A fitted model's guesses for real and hypothetical materials (not first-principles results).

Formula  Symmetry  System  Method  Result
MnPt4  I4/m  -  ML-DFT (r2SCAN)  plasma frequency ωp 3.22 eV
OsIr2  Cmcm  (001) surface plane  ML-DFT (r2SCAN)  work function Φ 5.53 eV